rhombohedral Ba6N2Te3 (space group R-3c) was studied in ML-HSE, where its optical refractive index equals 2.4. Sc2TeSe2 (space group R-3m) was studied in ML-HSE06+D3, of the electrons alone, at long wavelengths, where its optical refractive index equals 2.9. monoclinic Sr2Lu2HfBi2O10 (space group C2/m) was studied in ML-r²SCAN, where its optical refractive index equals 2.1. Within ML-HSE, Ac2CoFeO6 (space group Pm) is found to have an optical refractive index of 2.4. Within ML-r2SCANh, of the electrons alone, at long wavelengths, monoclinic Li2ThPo3 (space group C2/m) is found to have an optical refractive index of 2.9. Within ML-HSE06, of the electrons alone, at long wavelengths, Gd2Si2O7 (space group Fd-3m) is found to have an optical refractive index of 1.9. monoclinic Tl2U3O8(TeO3)2 (space group P2_1) was studied in ML-r²SCAN, where its optical refractive index equals 2.1. Within ML-HSE, triclinic CuMoF6 (space group P-1) is found to have an optical refractive index of 1.65.